ML estimates

When the (001) surface of HfTiCu in P4/nmm is calculated with ML-RPBE, the E_ads(S) from RPBE is -3.58 eV. We ran ML-r2SCAN+rVV10 with HSE06 band edges on Fm-3m BaS(100) on I-42d CuBSe2(103) and found that its VBO (BaS relative to CuBSe2) is -0.67 eV. We ran ML-r2SCAN+U+rVV10 on RbTlFeW3Cl16 in Aem2 and found that its m_h* is 7.1 m_e. When a-Fe48Co28Y24 is calculated with ML-r2SCAN meta-GGA (remark: a learned potential made the glass; the modulus is about 15% above a fully relaxed glass's), the Young's modulus (Y) is 87 GPa. We ran ML-HSE06 hybrid DFT on Be3Zn2Ag5As5O20 in Fddd and found that its static ε_r is 9.6. When Rb3TaNb2B6O18 in Pc is calculated with ML-r2SCAN meta-GGA, the electronic part of the relative permittivity at the r²SCAN level is 3.10. We ran ML-r2SCAN+rVV10 on the ZrSiS/1L-HfSe2 junction and found that its unrelaxed work of adhesion is 0.27 J m⁻². When the V_Se× defect in CuGePSe in Pca2_1 (Se-rich) is calculated with ML-r2SCAN+rVV10, the E_form is 2.04 eV. We ran ML-r2SCAN meta-GGA on YRh5Si2 in Immm and found that its G-modulus is 68 GPa. We ran ML-HSE06 hybrid DFT on Mg3Zr10Ni3O8 in P-4m2 and found that its estimated E_g is 0.00 eV. We ran ML-r2SCAN+rVV10 on Ibam Ba2ZnSb2(010) on F-43m InAs(110) (remark: this method failed a lab check) and found that its work of separation W_sep is 0.60 J m⁻². When melt-quenched amorphous In0.89Hf0.11O1.27N0.19 is calculated with ML-r2SCAN+rVV10 (remark: a learned potential made the glass), the Young's modulus (Y) is 112 GPa. We ran ML-r2SCAN with HSE06 band edges on the B_Ga defect in SrGaTaO5 in C2/c (in the growth that favours it most) (remark: further charges may be stable) and found that its defect formation energy with E_F halfway between the VBM and CBM is 0.64 eV. When β-Al0.25Ga1.75O3/β-Al1.25In0.25Ga0.5O3 on β-AlGaO3(010) is calculated with an ML model of a dielectric-dependent hybrid + SOC (remark: this method failed a lab check), the VBO (β-Al0.25Ga1.75O3 relative to β-Al1.25In0.25Ga0.5O3) is 0.17 eV. We ran ML-r2SCAN+U on the (2-11) surface of LiCr5Si8O24 in P-1 (from the bulk band edges) and found that its ionization potential is 6.62 eV. When Nb4Au4S3O9 in P1 is calculated with ML-r2SCAN meta-GGA, the E_form is -1.82 eV/atom. When the Rh (110)/1L-α-In2Se3 (octahedral In down) junction is calculated with ML-r2SCAN+rVV10 with HSE06 band edges (remark: this method failed a lab check), the φ_Bn is -0.23 eV. When CeHf3O8 in P1 is calculated with ML-r2SCAN, quasi-harmonic to first order, the r²SCAN orientation-averaged coefficient of linear thermal expansion at 300 K is 7.6 10⁻⁶/K. When KSbBi in C222_1 is calculated with ML-r2SCAN meta-GGA, the bulk modulus B is 15.4 GPa. When Pm10Lu18In6Si6N3 in Fm-3m is calculated with ML-r2SCAN meta-GGA, the plasma frequency ω_p is 1.50 eV. We ran ML-HSE06 hybrid DFT on the Sb_Te defect in ordered Cd0.5Zn0.5Te in P-4m2 (remark: further charges may be stable) and found that its (0/-) thermodynamic transition level above the valence band edge is 0.40 eV. We ran ML-r2SCAN with HSE06 band edges on a VNi2Ga contact to ZnO (000-1) (remark: this method failed a lab check) and found that its φ_Bn is 0.02 eV. When melt-quenched amorphous Se60As17Ga11S9Ge3 is calculated with ML-r2SCAN+D3 (remark: a learned potential made the glass), the per-atom formation energy is -0.17 eV/atom. We ran ML-r2SCAN+rVV10 on P21/c La2SiO5(100) on Fm-3m CaF2(111) (remark: this method failed a lab check) and found that its work of separation W_sep is 0.67 J m⁻².